All results below come from a machine-learned surrogate that estimates what the named method would give; none is a calculation or measurement. Some random noise has been added.

The surrogate r2SCAN prediction for the interface segregation energy (referenced to the dopant inside the semiconductor, negative if the best interface site attracts it) of a single Pd interstitial at the interface that Si(110) forms with Ru (remark: an idealized interface) is -2.01 eV.
For a system consisting of Bi on a host lattice site where WGe2 meets Si(111) (remark: an idealized interface), the surrogate r2SCAN interfacial segregation energy is about -1.13 eV.
Result for an extra Sc atom between lattice sites at the boundary between Si(001) and a film of YCu5 (remark: an idealized interface), surrogate r2SCAN level, interface segregation energy (referenced to the dopant inside the semiconductor, negative if the best interface site attracts it): -2.8 eV.
According to surrogate r2SCAN+rVV10, the film-substrate work of separation (including relaxation, with the impurity remaining on the surface where it is more stable) for TiN(001) in contact with FeB-type HfSi(111) across an interface containing 7.3e14 atoms/cm² of Cr (remark: this method has passed no lab check, and failed one on pairs that react) equals 2.6 J/m2.
Modelling the CuAu(101)/rhombohedral perovskite-type LaAlO3(10-10) junction incorporating an amount of C equivalent to 0.17 ML (remark: this method failed a lab check: a work of adhesion's change between two substrates) with surrogate r2SCAN+rVV10, one finds that the relaxed interfacial work of separation is 0.7 J/m2.
Here the neutral complex binding energy for substitutional Nb and the Au_i defect side by side in silicon is given by surrogate HSE06 as about 3.5 eV.
Surrogate r2SCAN | the Mo_i defect at the boundary between Ge(111) and a film of Pt (fcc) (remark: an idealized interface) | energy of segregation (dopant at the optimal interface site minus dopant in the semiconductor) | -2.2 eV
If you need the pair binding energy for wurtzite GaN containing C occupying one Ga site and Sr on the Ga sublattice as nearest neighbours (remark: all defects neutral), surrogate HSE06 gives 3.56 eV.
The surrogate HSE06 number for the pairwise binding energy of the nearest-neighbour pair of one Cl atom in place of a host Se atom and one Ni atom in place of a host Mo atom in monolayer MoSe2 (remark: all defects neutral) is 2.1 eV.
We report the surrogate HSE06 pair binding energy (neutral charge states, negative if unbound) for one Pt atom in an interstitial position next to Sr occupying one Zn site in zinc-blende ZnSe as 0.9 eV.
With exchange and correlation described by surrogate r2SCAN, the interfacial segregation energy for substitutional Sn on the Si site located at the Si(001)/VIr boundary (remark: an idealized interface) is -0.47 eV.
Entry for baddeleyite-type ZrO2(001) coated with Ni(111), with 1.4e15 atoms/cm² of F at the boundary (remark: not checked against measurements): surrogate r2SCAN relaxed separation work = 1.4 J/m2.
The work of separation after relaxation for β-YF3-type YF3(010) covered first with 13.6 B atoms per square nanometre and then with In(101) (remark: this method failed a lab check: a work of adhesion's change between two substrates), according to surrogate r2SCAN+rVV10, is about 0.21 J/m2.
Property: separation energy per unit area (after relaxation, impurity kept on the side that minimizes the energy); system: Au(001) on C-ended WC(0001) (tungsten carbide structure) with 1.0e15 atoms/cm² of O between them (remark: this method has passed no lab check, and failed one on pairs that react); surrogate r2SCAN+rVV10 value: about 0.5 J/m².
Our surrogate HSE06 estimate of the binding energy for the nearest-neighbour configuration of substitutional Se on the Si site and substitutional F on the Si site in SiGe (F-43m) (remark: all defects neutral) is 1.43 eV.
With exchange and correlation described by surrogate HSE06, the binding energy (separated minus paired, all defects neutral) for Sb on the Ge sublattice immediately neighbouring substitutional Sc on the Si site in SiGe, ordered as zinc blende (the real alloy is random) is about 1.8 eV.
